Q: What does ML-r²SCAN+rVV10 with HSE06 band edges give for Si-terminated La2SiO5(010) with a Sb(0001) overlayer?
A: The Schottky barrier Φn is 2.84 eV.

Task: estimate the ML-DFT-r2SCAN result for a-Fe0.74Nb0.14B0.12 (remark: a learned potential made the glass).
Answer: ρ 7.71 g/cm^3

Q: What does ML-r²SCAN+D4 give for the (001) face of monoclinic diphosphorus trisulfide (P21/c)?
A: The IP is 6.20 eV.

Q: What does ML-DFT-r2SCAN give for hexagonal LaPdPb (P-62m)?
A: The bulk resistivity at room temperature is 50 micro-ohm cm.

Q: What does ML-DFT-HSE06 give for the (001) face of triclinic BaSbTe2F (P-1) (from the bulk band edges)?
A: The IP is 5.53 eV.

Q: What does ML-DFT-r2SCAN give for amorphous In96Ti4 oxide (remark: a learned potential made the glass)?
A: The static k value is 16.6.

Task: estimate the ML-DFT-r2SCAN result for orthorhombic Sc5As4Te (Immm).
Answer: estimated band-gap energy 0.00 eV

Q: What does ML-DFT-HSE06 give for tetragonal La5IrAs4 (I4/m)?
A: The high-frequency dielectric constant ε∞ is 13.8.

Q: What does ML-r²SCAN+rVV10 give for amorphous Si63La26In11 oxide (remark: a learned potential made the glass)?
A: The Young's modulus E is 73 GPa.

Q: What does ML-DFT-r2SCAN give for ErInTeO6 (P-31c)?
A: The electron band mass is 0.39 m₀.

Q: What does ML-DFT-r2SCAN give for FePdIrGe (F-43m)?
A: The elastic shear modulus is 30.6 GPa.

Task: estimate the ML-DFT-r2SCAN result for the Va_O (q = 0) defect in orthorhombic V2B2O5 (Cmcm) (O-rich chemical potentials).
Answer: ΔEf 5.84 eV